Calculated results with some random noise added

At the approximate HSE06 level, a complex of Sn at a site normally held by Hf and substitutional Ca on the Hf site at nearest-neighbour separation in monoclinic HfO2 (remark: the host may rearrange around Ca_Hf–Sn_Hf(0)) shows a 0/-2 thermodynamic level (from VBM) of 1.46 eV.
At the approximate HSE06 level, a carbon atom occupying an oxygen site paired with zirconium at a gallium site in β-Ga2O3 (remark: C_O–Zr_Ga(+4) has rearranged away from the named sites; C_O–Zr_Ga(+4) may not be converged) shows a transition level above valence band (+4/+1) of 2.09 eV.
At the approximate HSE06 level, the nearest-neighbour pair of one N atom in place of a host C atom and the Si monovacancy in 4H-SiC (P63mc) (remark: N_C–v_Si can rearrange into a lower defect) shows a ε(-2/-3) − E_V of 2.25 eV.
According to approximate HSE06, the Al vacancy beside an Y atom occupying an Al site in wurtzite AlN (P63mc) (remark: Y_Al–v_Al can rearrange into a lower defect) has a -2/-3 charge-state transition energy above the VBM of 2.94 eV.
According to approximate HSE06, the Al_Si substitutional defect paired with F on the O sublattice at nearest-neighbour distance in zircon (ZrSiO4) has a ε(0/-1) above the valence band maximum of 5.87 eV.